Properties predicted by machine learning for possibly hypothetical materials:

According to ML-r²SCAN+rVV10, the ZrC(100)/single-layer WSSe (Se side down) junction has an energy per unit area to separate the interface into unrelaxed slabs of 0.48 J/m^2.